# A fitted model's guesses for possibly hypothetical materials (not first-principles results)

ML-r2SCAN gives tetragonal AlFe₅Ta₄ in P4/mmm a formation energy with SOC of -0.1 eV/atom.

ML-r2SCAN predicts that rhombohedral GeMnS₆Sb₂ in R3 has an energy separation to the next conduction band of the same spin of 0.2 eV.